ML-r²SCAN with HSE06 band edges gives RuGa on cadmium selenide (000-1) (remark: this method failed a lab check) an n-SBH of 0.2 eV.

ML-r²SCAN+rVV10 predicts that Fm-3m Al(100) on Pm-3n V3Si(100) (remark: this method failed a lab check) has an ideal work of separation (W_sep) of 3.5 J m⁻².

ML-r2SCAN gives the Cd5 Sr2 Zn3(110) surface in Ibam a surface energy γ of 0.7 J m⁻².

an ML model of the study of a defect (r²SCAN+rVV10, against HSE06's band edges) gives interstitial C in Ag2 Ge1 Mg1 Se4 in I222 (remark: further charges may be stable) a ΔEf of the defect at midgap under optimal growth conditions for its formation of 3.8 eV.

ML-r²SCAN+rVV10 with HSE06 band edges predicts that P4/nmm ZrSiSe(001) on Fm-3m NaBr(100) (remark: this method failed a lab check) has an n-SBH of 3.3 eV.

ML-r²SCAN+rVV10 predicts that amorphous B51Si49 oxynitride with 69% N (remark: a learned potential made the glass) has a ρ of 2.5 g/cm³.

ML-r²SCAN+rVV10 with HSE06 band edges predicts that monolayer ZrNCl on NiSi2(110) (remark: this method failed a lab check) has an n-SBH of 0.3 eV.

ML-r2SCAN predicts that Bi-doped W at 550 K has a segregation free energy at grain boundaries (ΔF_seg) of -2.3 eV.